Surrogate-model predictions

| Compound | Functional | Remark | Result |
|---|---|---|---|
| α-CdP2 (010)/triclinic HfZrO4 (001) [baddeleyite (001)] | estimated r2SCAN+rVV10 | - | separation work 0.6 J/m² |
| Fm-3m YPo(100) on P42/mnm IrO2(110) | estimated r2SCAN+rVV10 | - | separation work 3.6 J/m² |
| cubic TmAu (111)/hexagonal WSe2 (0001) | estimated r2SCAN+rVV10 | this method failed a lab check: work of separation | separation work 1.1 J/m² |
| AlB2-type ThNi2 (10-11)/cubic LaRu2 (110) | estimated r2SCAN+rVV10 | - | separation work 3.4 J/m² |
| Fm-3m Cu(110) on Pnma Sr2Sn(100) | estimated r2SCAN+rVV10 | this method failed a lab check: work of separation | separation work 1.6 J/m² |
| orthorhombic BaMgF4 (010)/rock-salt KF (100) | estimated r2SCAN+rVV10 | - | separation work 0.4 J/m² |
| R-3c LaCuO3(11-20) on Fd-3m LiZn(110) | estimated r2SCAN+rVV10 | - | separation work 3.6 J/m² |
| Fm-3m Ag(100) on Pbcn Mo2C(101) | estimated r2SCAN+rVV10 | - | separation work 2.6 J/m² |
| NaCl-type NdSb (100)/trigonal Ti6O (0001) | estimated r2SCAN+rVV10 | - | separation work 2.3 J/m² |
| hexagonal CaIn2P2 (0001)/trigonal Ge2As2Te5 (0001) | estimated r2SCAN+rVV10 | - | separation work 1.2 J/m² |
| Pm-3m HfRu(110) on P63/mmc Ru(0001) | estimated r2SCAN+rVV10 | - | separation work 4.9 J/m² |
| α-Pt2Si (100)/tetragonal BaCu2O2 (100) | estimated r2SCAN+rVV10 | this method failed a lab check: work of separation | separation work 1.5 J/m² |
| cubic NbC (100)/orthorhombic Fe3Al2Si4 (021) | estimated r2SCAN+rVV10 | - | separation work 2.8 J/m² |
| W (110) on polar orthorhombic hafnia-type ZrO2 (210) | estimated r2SCAN+rVV10 | this method failed a lab check: a work of adhesion's change between two substrates | ideal work of separation (W_sep) 1.8 J/m² |
| tetragonal Hf2Si (001)/SiO2 (100) [P41212] | estimated r2SCAN+rVV10 | this method failed a lab check: work of separation | separation work 3.1 J/m² |
| fcc Pt (100)/rhombohedral YOF (01-12) | estimated r2SCAN+rVV10 | this method failed a lab check: work of separation | separation work 1.1 J/m² |